Task: estimate the ML-r2SCAN+rVV10 with HSE06 band edges result for the CaO2(001)/HfS2(0001) heterointerface.
Answer: VBM of the film relative to the substrate 0.28 eV

Q: What does ML-r2SCAN on a learned potential's paths give for La interstitial migration in cubic LaFe3O6 (No. 206) (ion charge: 3, path: the easiest)?
A: The barrier height for migration is 1.34 eV.

Task: estimate the ML-r²SCAN result for the (101) surface of YWGa (Pnma).
Answer: WF 3.14 eV

Task: estimate the ML-HSE result for cubic EuIrAgH6 (No. 216).
Answer: estimated band gap 1.63 eV